Machine-learning estimates for materials that may not exist.

According to ML-DFT (r2SCAN), Hf₆RhSn₂ (space group P6̄2m, No. 189) has a mean interband ε2 from 800 to 2500 nm of 26.6.